Q: What does ML-r²SCAN+rVV10 give for Sr₃Ag₂ (#36)?
A: The elastic stiffness constant C13 is 18 GPa.

Task: estimate the ML-r2SCAN result for CuP (#194).
Answer: spectral width of the hyperbolic regime 0.00 eV

Task: estimate the ML-HSE06 result for LiTa3Ag2Te2Se4O18 (C2/c).
Answer: estimated smallest direct band-gap energy Eg,dir 3.9 eV

Task: estimate the ML-r2SCAN result for CaMg₂Cu₄ (#140).
Answer: ρ0 × λ 12 ×10⁻¹⁶ Ω m²